a ReO3-type ScF3(110)/B3 BeTe(110) heterostructure was studied in ML-r2SCAN+rVV10 with HSE06 band edges, where its valence offset (film less substrate) equals -6.38 eV.
a cubic SrZrO3(110)/rhombohedral NaHoS2(0001) heterostructure, lattice match 2 was studied in ML-r2SCAN+rVV10 with HSE06 band edges (remark: 4f levels left out), where its valence offset (film less substrate) equals -2.04 eV.
a cubic SnF3(100)/hexagonal BeO(10-10) heterostructure, lattice match 2 was studied in ML-r2SCAN+rVV10 with HSE06 band edges, where its valence offset (film less substrate) equals 0.67 eV.
Within ML-r2SCAN+rVV10 with HSE06 band edges, R-3m RbLuS2(0001) on P63/m Ca5As3O12F(11-20) is found to have a valence offset (film less substrate) of 3.85 eV.
a rhombohedral Sr3P2O8(0001)/tetragonal BaTiO3(110) heterostructure was studied in ML-r2SCAN+rVV10 with HSE06 band edges, where its valence offset (film less substrate) equals 0.18 eV.
a hexagonal Si3N4(10-10)/trigonal CaMg2N2(0001) heterostructure was studied in ML-r2SCAN+rVV10 with HSE06 band edges, where its valence offset (film less substrate) equals -1.07 eV.
Within ML-r2SCAN+rVV10 with HSE06 band edges, a monoclinic MnPS3(001)/B1 MgO(100) heterostructure is found to have a valence offset (film less substrate) of -0.45 eV.
a tetragonal AgAlS2(101)/chalcopyrite AgInTe2(110) heterostructure was studied in ML-r2SCAN+rVV10 with HSE06 band edges, where its valence offset (film less substrate) equals -1.08 eV.
Within ML-r2SCAN+rVV10 with HSE06 band edges, P-4m2 AlInP2(112) [zincblende (110)] on I-42d CuInS2(110) is found to have a valence offset (film less substrate) of -0.08 eV.
Within ML-r2SCAN+rVV10 with HSE06 band edges, P4/nmm CaHI(001) on P63/mmc MoTe2(0001) is found to have a valence offset (film less substrate) of -1.62 eV.
P31c Ge3N4(10-10) on Fd-3m Ge(111) was studied in ML-r2SCAN+rVV10 with HSE06 band edges, where its valence offset (film less substrate) equals -1.81 eV.
Fm-3m KBr(100) on Pmc21 AlInN2(010) [wurtzite (10-10)] was studied in ML-r2SCAN+rVV10 with HSE06 band edges, where its valence offset (film less substrate) equals -1.92 eV.
Within ML-r2SCAN+rVV10 with HSE06 band edges, Fm-3m CaO(100) on I4/mmm Cs2HgO2(001) is found to have a valence offset (film less substrate) of 0.31 eV.
Within ML-r2SCAN+rVV10 with HSE06 band edges, a rhombohedral MgCN2(01-12)/tetragonal LuPO4(100) heterostructure is found to have a valence offset (film less substrate) of 2.13 eV.
Within ML-r2SCAN+rVV10 with HSE06 band edges, P-1 HfZrO4(101) [baddeleyite (-101)] on R-3c Al2O3(01-12), fit 2 is found to have a valence offset (film less substrate) of 0.54 eV.
Within ML-r2SCAN+rVV10 with HSE06 band edges, a B1 LiH(100)/rhombohedral Ga7Te10(01-12) heterostructure is found to have a valence offset (film less substrate) of -0.84 eV.
Within ML-r2SCAN+rVV10 with HSE06 band edges, Pnma SrCO3(100) on P41212 MgAs4(100) is found to have a valence offset (film less substrate) of -3.17 eV.
an orthorhombic perovskite BaTiO3(100)/tetragonal CdSnP2(110) heterostructure, lattice match 3 was studied in ML-r2SCAN+rVV10 with HSE06 band edges, where its valence offset (film less substrate) equals -2.23 eV.
a tetragonal Sr2ZnN2(001)/orthorhombic Ag2SeO4(001) heterostructure was studied in ML-r2SCAN+rVV10 with HSE06 band edges, where its valence offset (film less substrate) equals 1.48 eV.
a palmierite-type Ba3V2O8(0001)/monoclinic SrBiO3(10-1) heterostructure was studied in ML-r2SCAN+rVV10 with HSE06 band edges, where its valence offset (film less substrate) equals -2.28 eV.
a pyrochlore-type La2Zr2O7(110)/cubic Si(111) heterostructure, lattice match 2 was studied in ML-r2SCAN+rVV10 with HSE06 band edges, where its valence offset (film less substrate) equals -3.15 eV.
Within ML-r2SCAN+rVV10 with HSE06 band edges, a rhombohedral Ba3As2O8(01-12)/cubic Si(100) heterostructure is found to have a valence offset (film less substrate) of -3.96 eV.
Fddd Sc2Se3(001) on R-3m ScAlCO(01-12) was studied in ML-r2SCAN+rVV10 with HSE06 band edges, where its valence offset (film less substrate) equals -0.80 eV.
Within ML-r2SCAN+rVV10 with HSE06 band edges, an orthorhombic GeAsSe(001)/trigonal AgScSe2(10-10) heterostructure is found to have a valence offset (film less substrate) of -0.50 eV.
a chalcopyrite AgAlTe2(101)/tetragonal Ba2CaWO6(110) heterostructure was studied in ML-r2SCAN+rVV10 with HSE06 band edges, where its valence offset (film less substrate) equals 2.69 eV.
a tetragonal AgInSe2(101)/hexagonal ZnO(11-20) heterostructure was studied in ML-r2SCAN+rVV10 with HSE06 band edges, where its valence offset (film less substrate) equals 1.47 eV.
I4/mmm Ca2ZnN2(110) on Cmc21 Si2N2O(110) was studied in ML-r2SCAN+rVV10 with HSE06 band edges, where its valence offset (film less substrate) equals 1.67 eV.
Within ML-r2SCAN+rVV10 with HSE06 band edges, an orthorhombic perovskite BaTiO3(100)/orthorhombic CdP2(010) heterostructure, lattice match 2 is found to have a valence offset (film less substrate) of -2.51 eV.
a hexagonal SrP(10-10)/rhombohedral La4Ti3O12(10-14) heterostructure was studied in ML-r2SCAN+rVV10 with HSE06 band edges, where its valence offset (film less substrate) equals 3.26 eV.
a rhombohedral NaScO2(10-11)/anosovite-type Ta3N5(001) heterostructure was studied in ML-r2SCAN+rVV10 with HSE06 band edges, where its valence offset (film less substrate) equals -1.98 eV.
Within ML-r2SCAN+rVV10 with HSE06 band edges, C2/m In2Ge2O7(110) on R-3m NaRhO2(10-14) is found to have a valence offset (film less substrate) of -2.43 eV.
Within ML-r2SCAN+rVV10 with HSE06 band edges, a monoclinic MgWO4(110)/rhombohedral Sr3P2O8(01-12) heterostructure is found to have a valence offset (film less substrate) of -0.31 eV.